(001) Cs3CuGa4S8 surface [P-4] by ML-r²SCAN → specific surface energy 0.32 J/m²
Cu6ZnSn [I-4m2], (116) surface by ML-r²SCAN → specific surface energy 1.22 J/m²